Read every value below as a machine-learned estimate of what the stated method would give, not as a calculation or measurement. Some random noise has been added.

Property: E_b (neutral pair from neutral constituents, isolated defects minus complex); system: the tantalum-titanium pair (Ta_i–Ti_i) in Si; surrogate HSE06 value: 1.2 eV.
Method: surrogate HSE06; property: pairing energy (neutral defects, positive if bound); structure: interstitial Li next to interstitial N in zinc-blende SiGe (F-43m, an ordered alloy); value: about 1.4 eV.
Based on surrogate HSE06, the binding energy (positive if they attract) (between neutral defects) for a substitutional chlorine impurity paired with a substitutional lithium impurity (Cl_{Ge}–Li_{Ge}) in α-Ge is estimated at 2.8 eV.
The surrogate HSE06 prediction for the association energy (neutral pair from neutral constituents, > 0 is attractive) of interstitial Al next to interstitial Mo in diamond-cubic Ge (Fd-3m) is about 1.48 eV.
Entry for the Ag(Ge)–Ta(Si) complex in zincblende SiGe (ordered alloy phase): surrogate HSE06 pair binding energy (energy released on pairing) for neutral defects = about 1.9 eV.
For a vacancy on the Si sublattice adjacent to a W interstitial defect (V<sub>Si</sub>–W<sub>i</sub>) in zinc-blende Si<sub>0.5</sub>Ge<sub>0.5</sub> (ordered mixed crystal), surrogate HSE06 gives the binding energy (energy released on pairing) for neutral pair from neutral constituents as 2.0 eV.
The short answer is that the surrogate HSE06 sequential binding energy (energy with which the preformed neutral cluster holds one further neutral interstitial) for Si containing the Cu interstitial attached to the dopant-decorated vacancy Ge3V is 3.7 eV.
For reference, the surrogate HSE06 interstitial-to-cluster binding energy for germanium (Ge) containing the Cu interstitial attached to a single InV defect (remark: all defects neutral) is 2.6 eV.
